Estimated by a model fitted to DFT

hexagonal YGa₂(0001) on monoclinic MoO₂(010) / ML-r²SCAN+rVV10 / work of separation 3 J/m²